rhombohedral GaTi32O16 [R3m, rhombohedral]; ML-DFT-HSE06; predicted band gap: 0.00 eV
orthorhombic Si4As3 [Cmcm, orthorhombic]; ML-DFT-HSE06; predicted band gap: 1.20 eV
monoclinic Mg6SnO8 [C2/m, monoclinic]; ML-DFT-HSE06; predicted band gap: 5.48 eV
orthorhombic Tl3PaTe4 [Cmmm, orthorhombic]; ML-DFT-HSE06; predicted band gap: 0.60 eV
monoclinic CsPuIrO6 [C2/m, monoclinic]; ML-DFT-HSE06; predicted band gap: 0.84 eV
monoclinic LuTl2CrAs2F2 [C2, monoclinic]; ML-DFT-HSE06; predicted band gap: 0.00 eV
rhombohedral ordered Cs1.5Li0.5O [R-3c, rhombohedral]; ML-DFT-HSE06; predicted band gap: 2.72 eV
CaCr10O15 [Cmce]; ML-DFT-HSE06; predicted band gap: 0.85 eV
rhombohedral CsZn2(BO3)I2 [R32, rhombohedral]; ML-DFT-HSE06; predicted band gap: 4.63 eV
tetragonal SrCu2(AlO3)2 [I-42m, tetragonal]; ML-DFT-HSE06; predicted band gap: 3.80 eV
orthorhombic Ba3InAs [Amm2, orthorhombic]; ML-DFT-HSE06; predicted band gap: 0.00 eV
FeHfZrS5 [C2]; ML-DD-RSH-CAM with spin-orbit coupling; predicted band gap: 1.66 eV
K3Li3Ce4Ag2Se12 [C2/m]; ML-DFT-HSE06; predicted band gap: 1.24 eV
Sr9Li4Zr3BeN12 [R-3]; ML-DFT-HSE06; predicted band gap: 2.45 eV
monoclinic Cs2RbCu3P3S9 [P2_1/c, monoclinic]; ML-DFT-HSE06; predicted band gap: 3.09 eV
orthorhombic Zn2TiO4 [Imma, orthorhombic]; ML-G0W0 with spin-orbit coupling; predicted band gap: 3.54 eV